Machine-learning estimates, not calculations

[ML-estimated HSE06] HfZrO4 (Pc), first-neighbour pair formed by the S_O substitutional defect and the O monovacancy, an ordered alloy: fixed-charge binding energy (q = +6) = -0.29 eV
[ML-predicted r2SCAN] SiC (F-43m), 0 state of Zr(i), 3C: migration barrier = 1.74 eV
[estimated HSE06] β-Si3N4 (P63/m), Si on the N site next to substitutional Y on the Si sublattice (remark: shallow levels aren't counted): +4/+3 thermodynamic level below the CBM = 5.17 eV
[surrogate HSE06] zircon (ZrSiO4), nearest-neighbor pair of Sn substituting for Zr and a Mo atom occupying a Zr site (remark: shallow levels aren't counted): ε(+1/0) above the valence band maximum = 3.51 eV
[surrogate HSE06] zinc-blende BAs, nearest-neighbor pair of silicon at an arsenic site and substitutional scandium on the boron sublattice: binding energy at E_F = the conduction band's bottom = -0.11 eV
[surrogate HSE06] GaN (P63mc), O migration by the interstitial mechanism, wurtzite, charge +2: hopping barrier for long-range diffusion = 2.2 eV
[estimated HSE06] sapphire (Al2O3), one C atom in place of a host Al atom next to a single Li interstitial: association energy for C_Al(-3) + Li_i(+1) → C_Al–Li_i(-2) = 2.75 eV
[ML-HSE06] bulk 2H-WS2, Se on the S sublattice and one Se atom in place of a host S atom side by side: energy lowering upon pairing, Se_S(0) + Se_S(0) → Se_S–Se_S(0) = -0.1 eV
[ML-r2SCAN] BeO (P63mc), Ga on interstitial sites in the +3 charge state, wurtzite: migration energy = 1.59 eV
[surrogate HSE06] silicon, nearest-neighbor pair of Pd in place of one Si atom and a Pd atom occupying a Si site: equilibrium binding energy at the conduction band's bottom = 1.04 eV
[surrogate r2SCAN] ZnS (F-43m), +2 state of the Be interstitial, zinc-blende: hopping barrier for long-range diffusion = 0.84 eV
[ML-predicted HSE06] baddeleyite-type HfO2, complex of Si at an O site and an extra, interstitial H atom (remark: shallow levels aren't counted): transition level above valence band (+3/+1) = 2.58 eV